compound; symmetry; method; modulus of rigidity [GPa]
Sn3Se4O10Cl2; C2/m; ML-r2SCAN+U; 13.4
ScGaN2; Pna21, no. 33; ML-DFT-r2SCAN; 58
AlIn2B2AuS6; R-3m, no. 166; ML-DFT-r2SCAN; 13.0
ErSI; Pmmn, no. 59; ML-r2SCAN+rVV10; 16.2
Hf5Mg2Al7V9; P4/mmm, no. 123; ML-DFT-r2SCAN; 60
Pr4V3In2Ir4Pt5; C222; ML-DFT-r2SCAN; 57
NiFe2Cl6; C2; ML-r2SCAN+U; 8.7
HfZr32TaSnTe32; Pm, no. 6; ML-DFT-r2SCAN; 47.0
SrTh3; R-3m, no. 166; ML-DFT-r2SCAN; 19.6
Sc2TiB5; Cmcm, no. 63; ML-DFT-r2SCAN; 196
CeHfGe2O8; I-4m2, no. 119; ML-DFT-r2SCAN; 71
Mn2Rh3Ge; P-3m1, no. 164; ML-DFT-r2SCAN; 90
Mg9Be3As8; C2/m, no. 12; ML-r2SCAN+rVV10; 35.4
CaLa2HfP4; P2/m, no. 10; ML-DFT-r2SCAN; 53
H12C10N5; P21/m; ML-r2SCAN+rVV10; 5.8
YWF4; Cmmm, no. 65; ML-DFT-r2SCAN; 24.7
Mo3SiS6; Pnma, no. 62; ML-DFT-r2SCAN; 37.9
La2ZnAl2; C2/m, no. 12; ML-DFT-r2SCAN; 31.4
C9H13N3O5; P21, no. 4; ML-DFT-r2SCAN; 6.8
Al13Fe3Co3; I4/m, no. 87; ML-DFT-r2SCAN; 87
La2NiMg2; P-6m2, no. 187; ML-DFT-r2SCAN; 15.3
Au14H9Ni2P5S2; P-1; ML-r2SCAN+rVV10; 15.0
La2Te2O7; P-1, no. 2; ML-r2SCAN+U; 26.9
CuSiAgHgSe2S2; Cc, no. 9; ML-DFT-r2SCAN; 20.6
Cu6SbAs; I213; ML-DFT-r2SCAN; 29.7
Sr3ZnP6Pt2O15; P222, no. 16; ML-DFT-r2SCAN; 25.9
Ga6Hf2C7; Fm-3m, no. 225; ML-DFT-r2SCAN; 116
MgSb4(PH3)6S7; P-1; ML-r2SCAN+rVV10; 5.6
Zr2Hg17; P-1, no. 2; ML-DFT-r2SCAN; 9.3
RaPt5Si12; C2/m, no. 12; ML-DFT-r2SCAN; 70
Cu3Sb4As8AuSe24; P31c; ML-DFT-r2SCAN; 12.2
ScGaPd2Pt9; P4/mmm, no. 123; ML-r2SCAN+rVV10; 78